| formula | space group | method | mh* [m_e] |
|---|---|---|---|
| SrAlF5 | P3 | ML-DFT-r2SCAN | 15.8 |